Values estimated by a neural network for real and hypothetical materials:

ML-r²SCAN+rVV10 predicts that C13H18N2O2S (space group P-1) has a hole mass of 10.3 m_e.
ML-HSE06 + spin-orbit coupling predicts that the interface of GaAsSb (Sb content 31.25%) with AlAs (substrate: InP(001)) (remark: this method failed a lab check) has an electron barrier from the first layer into the second of 0.26 eV.
ML-r²SCAN+rVV10 predicts that ordered AgAlTe1.5S0.5(012) (space group Ama2) has a surface energy of 0.44 J/m².
ML-HSE06 predicts that BaO2(100) (space group Pnma) (from the bulk band edges) has an ionization energy of 4.74 eV.
ML-r²SCAN+rVV10 gives MnCaSe2 (space group P21/c) a hole mass of 1.62 m_e.
ML-r2SCAN gives PdCd15Te15 (space group Pmn21) a predicted band gap of 0.56 eV.
ML-r2SCAN gives VPt6In (space group P4/mmm) a formation energy of -0.49 eV per atom.
ML-r²SCAN with HSE06 band edges gives a Zn atom occupying a Ca lattice site (Zn_Ca) in HfBi2CaO6 (space group R3) (in the growth that favours it most) (remark: further charges may be stable) a formation energy with Fermi level in mid gap of 0.19 eV.
ML-r2SCAN predicts that Zn2Ta(10-10) (space group P63/mmc) has a surface energy of 2.17 J/m².
ML-r²SCAN+rVV10 with HSE06 band edges predicts that Ni (111)/SrMoO4 (112) has an electron barrier of 1.06 eV.
ML-r²SCAN+rVV10 predicts that Pnma GdAlO3(001) on I-42d MgGeP2(110) (remark: this method failed a lab check) has a work of separation of 1.60 J/m².
an ML model of the study of adsorption in HSE06 (starting from r²SCAN's structures) predicts that Ta9CsP6Se6(11-21) (space group P-31m) has an adsorption energy of O by HSE06 of -1.07 eV.
ML-QSGW gives PbSeS (space group I4/mmm) a predicted band gap of 0.74 eV.
ML-r2SCAN gives a-Al2O3 with a crystalline Zr3TaC4 overlayer (remark: a learned potential made the glass; this method failed a lab check) an effective work function of 4.02 eV.
ML-r²SCAN+rVV10 gives a dilute Ga solute in Bi (space group R-3m) a heat of solution from its element of 0.59 eV.
ML-r2SCAN gives Ba2GeO4(11-21) (space group P-62m) an ionization energy of 4.80 eV.
ML-r2SCAN gives Rb5TeAsPt2O11 (space group P21/c) a hole mass of 12.6 m_e.
ML-r2SCAN gives GaNaSe2(110) (space group I-42d) (from the bulk band edges) an ionization energy of 5.65 eV.
ML-r2SCAN predicts that Ge3Se4 (space group Cmmm) has a bulk modulus of 53 GPa.
ML-HSE06 gives HfCeN2Te (space group Pmmm) a predicted band gap of 0.98 eV.
ML-r2SCAN predicts that Cs2SiB4O9 (space group C2) (at 300 K) has an isotopically pure lattice thermal conductivity of 1.32 W/(m K).
ML-r2SCAN gives Sn4Co3Fe9(100) (space group P4332) a work function of 4.25 eV.
ML-r2SCAN gives Ti3HfBaB5 (space group Cmcm) a bulk modulus of 108 GPa.
ML-r²SCAN+rVV10 predicts that TlS2H(100) (space group Pnma) has a surface energy of 0.25 J/m².